Within ML-r²SCAN, Na and Ta on each other's sites in NaTa3O8 (C2/c) (charge: 0) is found to have a site-exchange energy for two neighboring atoms of 3.28 eV.
Na/Mg site exchange in Mg$_{4}$NaAs$_{3}$ (R-3m, no. 166) (charge: 0) was studied in ML-r²SCAN+rVV10, where its site-exchange energy for two neighboring atoms equals 0.77 eV.
S/Mo site exchange in MoTa$_{3}$HfS$_{14}$ (Pn-3m, no. 224) (charge: 0) was studied in ML-r²SCAN, where its site-exchange energy for two neighboring atoms equals 3.25 eV.
In/Hg site exchange in InHg$_{2}$AgTe$_{4}$ (I-42m, no. 121) (charge: 0) was studied in ML-r²SCAN+rVV10, where its site-exchange energy for two neighboring atoms equals 0.05 eV.
Y/Ga site exchange in Cu$_{4}$Ga$_{2}$ZrY (P4/mmm, no. 123) (charge: 0) was studied in ML-r²SCAN, where its site-exchange energy for two neighboring atoms equals 2.21 eV.
Ba/Zr site exchange in BZO (BaZrO$_{3}$) (Pnma, no. 62) (charge: 0) was studied in ML-r²SCAN, where its site-exchange energy for two neighboring atoms equals 5.68 eV.
Within ML-r²SCAN+rVV10, Al/In site exchange in ordered In$_{0.75}$Al$_{0.25}$Sb (P-43m, no. 215) (charge: 0) is found to have a site-exchange energy for two neighboring atoms of -0.05 eV.
O and Fe on each other's sites in FeSnO3F (Amm2) (charge: 0) was studied in ML-r²SCAN+U, where its site-exchange energy for two neighboring atoms equals 7.52 eV.
Pt/Co site exchange in PtCoSbO$_{6}$ (P4$_{2}$nm, no. 102) (charge: 0) was studied in ML-r²SCAN+U, where its site-exchange energy for two neighboring atoms equals 0.75 eV.
S and Si on each other's sites in Si2S (P63/mmc) (charge: 0) was studied in ML-r²SCAN, where its site-exchange energy for two neighboring atoms equals 2.80 eV.
In/Y site exchange in YP$_{4}$In$_{4}$ (P6$_{3}$/mmc, no. 194) (charge: 0) was studied in ML-r²SCAN, where its site-exchange energy for two neighboring atoms equals 1.40 eV.
Within ML-r²SCAN, Al and Ag on each other's sites in TmAg11Al (C2/m) (charge: 0) is found to have a site-exchange energy for two neighboring atoms of -0.03 eV.
Within ML-r²SCAN+U, Zr/Fe site exchange in ZrFe$_{2}$Ba$_{3}$O$_{9}$ (P-3m1, no. 164) (charge: 0) is found to have a site-exchange energy for two neighboring atoms of 0.28 eV.
Ga and Pd on each other's sites in Ba3PdGa10O20 (Cc) (charge: 0) was studied in ML-r²SCAN, where its site-exchange energy for two neighboring atoms equals 0.52 eV.
Within ML-r²SCAN, Zn/Zr site exchange in ZnZr$_{2}$C (P6$_{3}$/mmc, no. 194) (charge: 0) is found to have a site-exchange energy for two neighboring atoms of 2.95 eV.
Bi/Y site exchange in BiY$_{2}$SbO$_{8}$ (Cmmm, no. 65) (charge: 0) was studied in ML-r²SCAN, where its site-exchange energy for two neighboring atoms equals 0.53 eV.
Within ML-r²SCAN, In/Rh site exchange in In$_{3}$Rh (P4$_{2}$/mnm, no. 136) (charge: 0) is found to have a site-exchange energy for two neighboring atoms of 2.42 eV.
Bi/Li site exchange in BiLi$_{7}$Se$_{2}$ (Ibam, no. 72) (charge: 0) was studied in ML-r²SCAN, where its site-exchange energy for two neighboring atoms equals 3.19 eV.
Ir and Ru on each other's sites in RuIr (P213) (charge: 0) was studied in ML-r²SCAN, where its site-exchange energy for two neighboring atoms equals 0.25 eV.
Cu/Ga site exchange in GaCu$_{2}$Sm (Pmma, no. 51) (charge: 0) was studied in ML-r²SCAN, where its site-exchange energy for two neighboring atoms equals 0.53 eV.
Sr/Zn site exchange in Ga$_{2}$ZnPtSr (I-4m2, no. 119) (charge: 0) was studied in ML-r²SCAN, where its site-exchange energy for two neighboring atoms equals 2.73 eV.
Within ML-r²SCAN, Bi/Sr site exchange in SBT (SrBi$_{2}$Ta$_{2}$O$_{9}$) (Cmc2$_{1}$, no. 36) (charge: 0) is found to have a site-exchange energy for two neighboring atoms of 0.79 eV.
Co/Mn site exchange in CoMn$_{2}$Ge (Imm2, no. 44) (charge: 0) was studied in ML-r²SCAN, where its site-exchange energy for two neighboring atoms equals 0.12 eV.
Within ML-r²SCAN, Si/K site exchange in SrK$_{6}$Si$_{4}$O$_{12}$ (C2/m, no. 12) (charge: 0) is found to have a site-exchange energy for two neighboring atoms of 5.16 eV.
Within ML-r²SCAN, Cu/P site exchange in Cu$_{2}$LiP (P6$_{3}$/mmc, no. 194) (charge: 0) is found to have a site-exchange energy for two neighboring atoms of 2.06 eV.
Within ML-r²SCAN, In/Sn site exchange in SnIn$_{2}$HgP$_{4}$ (I-42m, no. 121) (charge: 0) is found to have a site-exchange energy for two neighboring atoms of 0.17 eV.
Within ML-r²SCAN+rVV10, Nb/As site exchange in NbAsF$_{10}$ (P-1, no. 2) (charge: 0) is found to have a site-exchange energy for two neighboring atoms of 0.57 eV.
Within ML-r²SCAN+rVV10, Mo and W on each other's sites in WMoSe4 (P-6m2) (charge: 0) is found to have a site-exchange energy for two neighboring atoms of -0.04 eV.
Cr/Zn site exchange in Cr$_{2}$ZnTe$_{4}$ (Fd-3m, no. 227) (charge: 0) was studied in ML-r²SCAN, where its site-exchange energy for two neighboring atoms equals 1.53 eV.
Mg/Si site exchange in Mg$_{3}$YSrSi$_{4}$ (P4/mmm, no. 123) (charge: 0) was studied in ML-r²SCAN, where its site-exchange energy for two neighboring atoms equals 1.51 eV.
P/Sc site exchange in Ba$_{2}$P$_{2}$Sc$_{6}$ (P2$_{1}$/c, no. 14) (charge: 0) was studied in ML-r²SCAN+rVV10, where its site-exchange energy for two neighboring atoms equals 2.95 eV.
Within ML-r²SCAN+rVV10, Pb and O on each other's sites in PbO2 (R-3) (charge: 0) is found to have a site-exchange energy for two neighboring atoms of 5.39 eV.